Estimates for ideal, clean interfaces

monoclinic niobium diantimonide (10-1) on tetragonal Hf3Te2(001) was studied in ML-predicted r2SCAN+rVV10, where its work of separation (WoS) equals 0.4 J/m^2.